Al(110) [Fm-3m] on CdTe(111)B [F-43m] by ML-r2SCAN+rVV10 (remark: this method failed a lab check) -> W<sub>sep</sub> 0.83 J/m^2